Surrogate-model predictions

When a complex of boron substituting for hafnium and the oxygen vacancy in monoclinic HfO2 is calculated with ML-predicted HSE06, the binding energy at E_F = the conduction band's bottom is 0.66 eV.